Output of a DFT surrogate.

ML-r²SCAN+rVV10 and r²SCAN run on BaCeTeS₇ (space group P6₃cm) finished: highest polar longitudinal frequency = 421 cm-1
ML-r²SCAN+U run on Rb5Ti2V4FeO16 (space group P41212) finished: hole density of states mass = 10 m_e
ML-r²SCAN+rVV10 run on Al2GeS (space group I-42d) finished: vibrational free energy (100 K) = 44 meV/atom
ML-r²SCAN shifted to the HSE06 gap run on Mg2NiH4 (space group C2/c) finished: onset of direct absorption at 10 per μm = 3.2 eV
ML-r²SCAN run on gallium nickel bismuth telluride (Ga₆NiBi₃Te₄) (space group C2/m) finished: size of the spin polarisation at Fermi level = 3 %
ML-r²SCAN run on K₃Tl(PO₄)₂ (space group C2/m) finished: predicted least direct gap = 2.8 eV
ML-r²SCAN run on Mg₁₀V₂Ga₃₉Co₉ intermetallic (space group I4/m) finished: spin polarisation at Fermi level = -4 %
ML-r²SCAN run on La6Sb13Sn (space group I4/mcm) finished: elastic constant (C12) = 45 GPa